Cs3Bi2SbTa2O12 (space group Cc), temperature: 300
functional: ML-r2SCAN meta-GGA
isotropic average of the lattice thermal conductivity tensor at room temperature without isotopic disorder (phonon Boltzmann equation, r2SCAN meta-GGA): 1.15 W/(m·K)

Sc5In4CuSe6S4 (space group Cmce), at 300 kelvin
functional: ML-r2SCAN meta-GGA
lattice thermal conductivity κ_pure of isotopically pure material: 0.80 W/(m·K)

Ba3YRuO6 (space group R-3c), at 300 kelvin
functional: ML-r2SCAN meta-GGA
lattice thermal conductivity κ_pure of isotopically pure material: 4.7 W/(m·K)

MgMnPt2O6 (space group Cmmm), at 300 kelvin
functional: ML-r2SCAN+U
lattice thermal conductivity κ_pure of isotopically pure material: 20.5 W/(m·K)